ML-r2SCAN meta-GGA predicts that the (111) monoclinic MnRu3Mg2 surface in C2, no. 5 has a WF of 3.94 eV.
ML-r2SCAN+rVV10 predicts that the (101) tetragonal V2Ru surface in P4_2/mmc, no. 131 has a WF of 4.11 eV.
ML-r2SCAN meta-GGA predicts that the (0001) triclinic Ti2Ta3Ge surface in P-1, no. 2 has a WF of 4.27 eV.
ML-r2SCAN meta-GGA gives the (11-20) trigonal Sc2Hf3Zn3Cu2Sn2Sb3 surface in P3m1, no. 156 a WF of 4.31 eV.
ML-r2SCAN meta-GGA gives the (001) orthorhombic Nd2Zn5Ge4 surface in Amm2, no. 38 a WF of 4.23 eV.
ML-r2SCAN meta-GGA gives the (321) cubic Np3Co5Pd10 surface in Im-3m, no. 229 a WF of 3.98 eV.
ML-r2SCAN+rVV10 gives the (10-17) rhombohedral Au4As3 surface in R-3m, no. 166 a WF of 4.94 eV.
ML-r2SCAN meta-GGA gives the (010) orthorhombic Gd2Y2La surface in Cmmm, no. 65 a WF of 3.08 eV.